Ca9N3P5SrZr in P-1, Zr self-interstitial (Zr_i) by ML-DD-RSH-CAM (remark: further charges may be stable) => charge-state transition level (+1/0) referenced to the VBM 1.87 eV
NaLa(SO4)2 in C2/c, interstitial Na by ML-HSE06 (remark: further charges may be stable) => charge-state transition level (+1/0) referenced to the VBM 5.95 eV
Hf3O8Si in I-42m, C atom occupying an O lattice site (C_O) by ML-HSE06 (remark: further charges may be stable) => charge-state transition level (+1/0) referenced to the VBM 2.91 eV
AlGaP2 in R3m, Si atom occupying an Al lattice site (Si_Al) by ML-r²SCAN with HSE06 band edges (remark: further charges may be stable) => charge-state transition level (+1/0) referenced to the VBM 2.21 eV
BiO7Y3 in P-1, Tm atom occupying a Bi lattice site (Tm_Bi) by ML-r²SCAN with HSE06 band edges (remark: further charges may be stable; 4f levels left out) => charge-state transition level (+1/0) referenced to the VBM 0.75 eV
CuHf2LaN4 in Cmcm, Zr atom occupying a La lattice site (Zr_La) by ML-r²SCAN with HSE06 band edges (remark: further charges may be stable) => charge-state transition level (+1/0) referenced to the VBM 0.98 eV
AgCu2O4P in P2/c, O vacancy (V_O) by ML-DD-RSH-CAM (remark: further charges may be stable) => charge-state transition level (+1/0) referenced to the VBM 0.95 eV
gallium iodate in P63, Cu interstitial defect (Cu_i) by ML-r²SCAN with HSE06 band edges (remark: further charges may be stable) => charge-state transition level (+1/0) referenced to the VBM 3.54 eV
CoNa2Se2 in Ibam, I atom occupying a Se lattice site (I_Se) by ML-HSE06 (remark: further charges may be stable) => charge-state transition level (+1/0) referenced to the VBM 1.82 eV
thulium tantalate in C2/c, O vacancy (V_O) by ML-DD-RSH-CAM (remark: further charges may be stable; 4f levels left out) => charge-state transition level (+1/0) referenced to the VBM 4.70 eV
cesium potassium antimonide in Fm-3m, C atom occupying a Sb lattice site (C_Sb) by ML-HSE06 (remark: further charges may be stable) => charge-state transition level (+1/0) referenced to the VBM 0.85 eV
Cr5O35Os4Po6 in P21/m, Nb atom occupying a Po lattice site (Nb_Po) by ML-r²SCAN+rVV10 with HSE06 band edges (remark: further charges may be stable) => charge-state transition level (+1/0) referenced to the VBM 1.39 eV
CsHO8P2Zn2 in Cmce, Zr atom occupying a H lattice site (Zr_H) by ML-r²SCAN with HSE06 band edges (remark: further charges may be stable) => charge-state transition level (+1/0) referenced to the VBM 4.83 eV
silver selenite in P21/c, Cl atom occupying an O lattice site (Cl_O) by ML-HSE06 (remark: further charges may be stable) => charge-state transition level (+1/0) referenced to the VBM 1.77 eV
α-dibismuth trimolybdenum dodecaoxide, C atom occupying an O lattice site (C_O) by ML-r²SCAN with HSE06 band edges (remark: further charges may be stable) => charge-state transition level (+1/0) referenced to the VBM 2.67 eV
AsIn2P in P-4m2, Sn atom occupying an In lattice site (Sn_In) by ML-r²SCAN+rVV10 with HSE06 band edges (remark: further charges may be stable) => charge-state transition level (+1/0) referenced to the VBM 0.87 eV